ML estimates for materials that may not exist:

According to ML-r2SCAN meta-GGA, Mn3TaCo4 [Pmn21] has an absorption of a small sphere in water (400 to 700 nm) of 10.0 μm²/μm³.